Within ML-r²SCAN+rVV10 with HSE06 band edges, ScAl3(110) on top of HgCdTe2(001) [zincblende (100)] (remark: this method failed a lab check) is found to have an Ec − EF at the interface of -0.30 eV.
The point defect Sb_Sn in Sn8SbAs7 [#216] (at the chemical potential limit most favorable to the defect) was studied in ML-r²SCAN with HSE06 band edges (remark: further charges may be stable), where its midgap formation energy equals 0.22 eV.